At the ML-r²SCAN level, the interface between Nb3Sr and a-HfO2 (remark: a learned potential made the glass) shows a work per unit area to separate the interface without relaxation of 2.5 J m⁻².

According to ML-r²SCAN, CoGa on amorphous ZrO2 with 4.5 O/nm² between them (remark: a learned potential made the glass) has a work per unit area to separate the interface without relaxation of 2.5 J m⁻².

According to ML-r²SCAN, the interface between HfIr and a-HfO2 (remark: a learned potential made the glass) has a work per unit area to separate the interface without relaxation of 3.7 J m⁻².

At the ML-r²SCAN level, the interface between Ba3Ca and a-ZrO2 (remark: a learned potential made the glass) shows a work per unit area to separate the interface without relaxation of 3.0 J m⁻².

At the ML-r²SCAN level, Y3Pd on amorphous HfO2 (remark: a learned potential made the glass) shows a work per unit area to separate the interface without relaxation of 3.7 J m⁻².

At the ML-r²SCAN level, the interface between PtSi and a-HfO2 (remark: a learned potential made the glass) shows a work per unit area to separate the interface without relaxation of 1.9 J m⁻².

At the ML-r²SCAN level, the interface between Si3Ir and a-Al2O3 (remark: a learned potential made the glass) shows a work per unit area to separate the interface without relaxation of 1.7 J m⁻².

At the ML-r²SCAN level, the interface between Re3Pt and a-Al2O3, with 2 interfacial O atoms per nm² (remark: a learned potential made the glass) shows a work per unit area to separate the interface without relaxation of 1.8 J m⁻².

According to ML-r²SCAN, the interface between CoSn and a-SiO2 (remark: a learned potential made the glass) has a work per unit area to separate the interface without relaxation of 0.0 J m⁻².

At the ML-r²SCAN level, the interface between crystalline MoCoN2 and a-ZrO2, with 4.5 interfacial O atoms per nm² (remark: a learned potential made the glass) shows a work per unit area to separate the interface without relaxation of 3.5 J m⁻².

At the ML-r²SCAN level, Pb3Sr on amorphous ZrO2 (remark: a learned potential made the glass) shows a work per unit area to separate the interface without relaxation of 1.4 J m⁻².

According to ML-r²SCAN, the interface between crystalline RhW and a-ZrO2 (remark: a learned potential made the glass) has a work per unit area to separate the interface without relaxation of 2.9 J m⁻².

At the ML-r²SCAN level, crystalline MoPbC2 on amorphous Al2O3 (remark: a learned potential made the glass) shows a work per unit area to separate the interface without relaxation of 0.6 J m⁻².

At the ML-r²SCAN level, the interface between MoPt and a-HfO2 (remark: a learned potential made the glass) shows a work per unit area to separate the interface without relaxation of 2.5 J m⁻².

At the ML-r²SCAN level, Zn3Hf on amorphous HfO2 with 7 O/nm² between them (remark: a learned potential made the glass) shows a work per unit area to separate the interface without relaxation of 3.9 J m⁻².

According to ML-r²SCAN, the interface between crystalline MoC and a-HfSiO4 (remark: a learned potential made the glass) has a work per unit area to separate the interface without relaxation of 0.9 J m⁻².